Estimated by a model fitted to DFT

monoclinic HfO2, single As atom replacing Hf paired with La on the Hf sublattice at nearest-neighbour distance / ML-estimated HSE06 / binding energy (attraction positive) for As_Hf(+1) + La_Hf(0) → As_Hf–La_Hf(+1): 0.81 eV
4H-SiC, substitutional Si on the C site paired with Zr occupying one Si site at nearest-neighbour distance / ML-estimated HSE06 / charge-neutral pair binding energy: 0.03 eV
germanium, B on the Ge sublattice and the K interstitial side by side / estimated HSE06 / binding energy (positive if they attract) (B_Ge(-1) + K_i(+1) → B_Ge–K_i(0)): 0.29 eV
Hf0.5Zr0.5O2 in hafnia's polar orthorhombic form, with Hf and Zr in alternate (001) planes, Na on Zr's site next to Zn on Zr's site / ML-predicted HSE06 / binding energy of the pair in charge state -3: 0.56 eV
zinc-blende SiGe, interstitial Na as a nearest neighbour of the S_Si substitutional defect, an ordered alloy / ML-predicted HSE06 / binding energy (positive if they attract) (S_Si(0) + Na_i(+1) + e⁻ → S_Si–Na_i(0)): 0.6 eV
β-Si3N4, Sr occupying one Si site directly beside C substituting for Si / ML-HSE06 / charge-neutral pair binding energy: 1.98 eV
hexagonal La2O3, complex of a Cd_La substitution and Sc in place of one La atom / ML-predicted HSE06 / binding energy (positive if they attract) (between neutral defects): 0.27 eV
α-Al2O3, nearest-neighbor pair of a Co atom at an interstitial site and substitutional F on the O sublattice / ML-predicted HSE06 / binding energy (positive if they attract) (F_O(-1) + Co_i(0) → F_O–Co_i(-1)): 1.79 eV
wurtzite AlN, extra, interstitial Co atom beside B on the Al site / ML-predicted HSE06 / complex binding energy, B_Al(0) + Co_i(0) → B_Al–Co_i(0): 0.98 eV
wurtzite GaN (space group P63mc), single In atom replacing Ga immediately neighbouring the Hf-on-Ga substitution / estimated HSE06 / energy gain upon Hf_Ga(+1) + In_Ga(0) → Hf_Ga–In_Ga(+1): 0.02 eV
zinc-blende GaAs, Se substituting for As paired with F on the As sublattice at nearest-neighbour distance / estimated HSE06 / equilibrium binding energy at the conduction band's bottom: 1.02 eV
zircon-type HfSiO4, complex of Ge replacing a Hf atom and Zn replacing a Si atom / surrogate HSE06 / binding energy (positive if they attract) (Ge_Hf(-2) + Zn_Si(-2) → Ge_Hf–Zn_Si(-4)): -1.04 eV
monoclinic ZrO2, Mn_Zr substitution beside a Be_Zr substitution / surrogate HSE06 / fixed-charge binding energy for Be_Zr(-2) + Mn_Zr(-2) → Be_Zr–Mn_Zr(-4): -0.51 eV
crystalline InGaZnO4, with Ga and Zn ordered in rows, Ge atom occupying a Zn site next to Zn substituting for Ga / surrogate HSE06 / E_B (neutral): 3.16 eV
quartz (SiO2) (space group P3221), extra, interstitial copper atom paired with an extra, interstitial lithium atom / ML-estimated HSE06 / binding energy of the complex formed via Cu_i(+1) + Li_i(+1) → Cu_i–Li_i(+2): -0.99 eV
rutile GeO2 (space group P42/mnm), complex of C substituting for O and substitutional Al on the Ge site at nearest-neighbour separation / ML-HSE06 / binding energy (positive if they attract) (between neutral defects): 1.79 eV
zinc-blende GaSb, one Al atom in place of a host Ga atom and the Mn interstitial on neighbouring sites / ML-HSE06 / reaction energy gain for Al_Ga(0) + Mn_i(0) → Al_Ga–Mn_i(0): 0.12 eV
rutile SnO2, 1NN complex of the Mo-on-Sn substitution with an interstitial Cu atom / ML-estimated HSE06 / fixed-charge binding energy (q = +4): -1.35 eV
Si2N2O (space group Cmc21), Ta_Si substitution next to a silicon vacancy / ML-predicted HSE06 / equilibrium binding energy at the conduction band's bottom: -0.25 eV
c-BN, one C atom in an interstitial position with K at an interstitial site as its nearest neighbour / estimated HSE06 / energy released by the reaction C_i(+1) + K_i(+1) → C_i–K_i(+2): -0.17 eV
bixbyite In2O3 (space group Ia-3), complex of Ni substituting for In and Se replacing an O atom / ML-predicted HSE06 / complex binding energy with E_F at the conduction band's bottom: 0.71 eV
β-Ga2O3, Ni at a site normally held by Ga as a nearest neighbour of Sr substituting for Ga / ML-estimated HSE06 / binding energy (positive if they attract) (Ni_Ga(-1) + Sr_Ga(-1) → Ni_Ga–Sr_Ga(-2)): -0.25 eV
silicon, Co at an interstitial site in the first coordination shell of one Au atom in place of a host Si atom / ML-estimated HSE06 / binding energy with pair and constituents neutral: 1.45 eV
zinc-blende InP, vacant In site in the first coordination shell of Ge at a site normally held by In / ML-HSE06 / binding energy for Ge_In(+1) + v_In(-3) → Ge_In–v_In(-2): 0.94 eV
cubic Sc2O3 (space group Ia-3), fluorine atom at an interstitial site beside magnesium in place of one scandium atom / ML-predicted HSE06 / neutral-state association energy: 1.2 eV